Estimates, from a fitted model

For each compound: ML-estimated thermal conductivity [W/(cm K)]; ML-estimated Hill shear modulus [GPa]; ML-estimated Debye temperature Θ_D [kelvin]
In0.09Ga0.91Se | 0.069, 18.7, 210
CuCr0.86Ge1.14S4 | 0.012, 33.4, 320
GeC | 5.4, 164, 740
Ag4Zn2CaGe2Se9 | 0.0037, 17.0, 200
SiRhSb | 0.13, 79, 380
Fe4Al3YbO12 | 0.055, 94, 630
CaSbPt | 0.21, 36.2, 240
K2CoH2Br5O | 0.0073, 6.7, 160
Cd0.2Mn0.8Te | 0.020, 12.5, 160
ZnSnP0.29As1.71 | 0.025, 33.4, 290
CuIn0.74Al0.26Te2 | 0.025, 20.7, 200
Li0.2Ag0.8GaSe2 | 0.0077, 17.7, 200
tetragonal SAgAs2 (P4/nmm, tetragonal) | 0.0077, 16.9, 200
cubic Al0.42In0.58As (F-43m, cubic) | 0.064, 33.9, 290
ordered Li0.5K0.5VO3 | 0.020, 16.7, 330
Lu3SbO7 | 0.017, 91, 440